crystal	space group	theory	plasma frequency [eV]
Sn9RhMn2	P-1	ML-r2SCAN	2.66